Formula & Space group & Case & Functional & Remark & Result \\
\hline
Mg$_{4}$Te$_{3}$S & Pmn2$_{1}$, orthorhombic & In$_{Mg}$, under the most favorable growth conditions for the defect & ML-r2SCAN+rVV10 with HSE06 band edges & further charges may be stable & formation energy with Fermi level in mid gap 0.36 eV \\
Zr–Al–O–N glass (32.5 at.% Zr, 3.2 at.% Al, 53.4 at.% O and 10.9 at.% N) & - & - & ML-r2SCAN+rVV10 & a learned potential made the glass & Young's modulus 146 GPa \\
junction between GaAs$_{0.3125}$P$_{0.5}$Sb$_{0.1875}$ and Si$_{1-x}$Ge$_{x}$ (x = 0.71875), strained to AlAs (110) & - & - & ML-HSE06 + SOC & this method failed a lab check & hole barrier from the first layer into the second -0.35 eV \\
Ca$_{2}$MgIn$_{4}$Zn$_{3}$ & P$\bar{3}$m1, trigonal & - & ML-r2SCAN meta-GGA & - & estimated band gap 0.00 eV \\